Surrogate-model predictions for real and hypothetical materials (not simulated directly)

Calculations on a (001)-oriented surface of Zr2CeO6 (P-1, No. 2) with ML-RPBE yield an adsorption energy of H by RPBE of -0.46 eV.